Learned estimates of DFT results for known or invented materials

compound; space group; case; method; result
Hf₆N₉Rb₂; No. 162; -; ML-DFT-r2SCAN; shear modulus 53 GPa
Be₁₆Li₇N₂₄; No. 47; -; ML-DFT-r2SCAN; shear modulus 96 GPa
B₆Nb₅Ni₂Tc; No. 38; (0 0 1) surface; ML-DFT-r2SCAN; work function 4.35 eV
Fr₃RbTe₂; No. 115; (0 0 1) surface, from the bulk band edges; ML-DFT-HSE06; ionization energy 3.21 eV